formula & space group & theory & polaron binding energy E$_{pol}$ (electron) [meV] \\
\hline
CoLi$_{2}$As$_{2}$At$_{2}$ & P$\bar{1}$, No. 2 & ML-r²SCAN & 22 \\
GaCsTeSe & C2/c, No. 15 & ML-r²SCAN & 36 \\
ScSbSe$_{3}$ & P2$_{1}$/m, No. 11 & ML-r2SCAN+rVV10 and r2SCAN & 26 \\
Sb$_{3}$CuSnS$_{7}$ & P6$_{3}$, No. 173 & ML-r²SCAN & 26 \\
NiSnO3 & Imma & ML-r²SCAN & 70 \\
ruthenium diselenide (RuSe$_{2}$) & Pa$\bar{3}$, No. 205 & ML-r²SCAN & 6 \\
indium(III) phosphate (InPO$_{4}$) & Imma, No. 74 & ML-r²SCAN & 136 \\
LuCsSe$_{2}$ & R$\bar{3}$m, No. 166 & ML-r2SCAN+rVV10 and r2SCAN & 43 \\
Sr3(BO3)2 & R-3c & ML-r²SCAN & 148 \\
Ca5Hf3Ti2Mo2W3O30 & P-31c & ML-r²SCAN & 373 \\
In$_{5}$AgS$_{8}$ & P$\bar{4}$2m, No. 111 & ML-r²SCAN & 21 \\
Ba5Bi2O2 & C2 & ML-r2SCAN+rVV10 and r2SCAN & 27 \\
MgAg$_{2}$Cl$_{4}$ & Pbam, No. 55 & ML-r²SCAN & 61 \\
Ba7SrSn8O24 & C2/m & ML-r²SCAN & 88 \\
TaBi2MoPO10 & P21 & ML-r2SCAN+rVV10 and r2SCAN & 222 \\
La2TiMoO8 & I-4 & ML-r²SCAN & 347 \\
C$_{4}$H$_{4}$O$_{5}$N & P$\bar{1}$, No. 2 & ML-r2SCAN+rVV10 and r2SCAN & 259 \\
PtV$_{3}$TlSrO$_{11}$ & Pmn2$_{1}$, No. 31 & ML-r²SCAN & 227 \\
Pb$_{3}$PO$_{4}$F$_{3}$ & P1, No. 1 & ML-r²SCAN & 184 \\
GaIn$_{2}$Ag$_{3}$Se$_{6}$ & C2, No. 5 & ML-r2SCAN+rVV10 and r2SCAN & 4 \\
LuCsS$_{2}$ & P6$_{3}$/mmc, No. 194 & ML-r2SCAN+rVV10 and r2SCAN & 60 \\
Ga$_{11}$Li$_{6}$Rb$_{5}$O$_{22}$ & C2, No. 5 & ML-r²SCAN & 130 \\
GaAu$_{2}$BiS$_{6}$ & P312, No. 149 & ML-r2SCAN+rVV10 and r2SCAN & 20 \\
ZnTl$_{4}$Sb$_{2}$Cl$_{12}$ & R$\bar{3}$m, No. 166 & ML-r2SCAN+rVV10 and r2SCAN & 90 \\